Values estimated by a neural network for real and hypothetical materials

We ran ML-HSE06+SOC on the Ga₀.₅₆₂₅Al₀.₄₃₇₅Sb–In₀.₁₈₇₅Al₀.₆₂₅Ga₀.₁₈₇₅Sb heterointerface grown on GaSb(001) (remark: this method failed a lab check) and found that its hole barrier from the first layer into the second is 0.02 eV. When the AgNb₀.₇₅Ta₀.₂₅O₃–LaScO₃ heterointerface grown on SrTiO₃(001) is calculated with an ML model of a dielectric-dependent hybrid+SOC (remark: this method failed a lab check), the hole barrier from the first layer into the second is 0.79 eV. We ran ML-r2SCAN on Rb₂GaScSe₄ in C2/c and found that its estimated band gap is 2.21 eV. When a native S interstitial in LiY₄HfMg₂VS₁₂ in R3 is calculated with ML-HSE06 (remark: further charges may be stable), the transition level above valence band (+1/0) is 0.44 eV. When In0.375Ga0.625P/AlAs0.625Sb0.375 on GaAs(001) is calculated with ML-HSE06+SOC (remark: this method failed a lab check), the electron barrier from the first layer into the second is -0.16 eV. When the Ge₀.₂₈₁₂₅Si₀.₇₁₈₇₅–Ge heterointerface grown on Si₀.₈₇₅Sn₀.₁₂₅(001) is calculated with ML-HSE06+SOC (remark: this method failed a lab check), the electron barrier from the first layer into the second is 0.47 eV. We ran ML-r²SCAN+rVV10 on a-Si₇Sb₁₁Se₈₂ (remark: a learned potential made the glass) and found that its density is 4.32 g/cm³. We ran ML-r²SCAN+rVV10 on a Pt₃Sn(111) coating on sinoite-type Si₂N₂O(110) (remark: this method failed a lab check) and found that its work of separation is 1.86 J/m².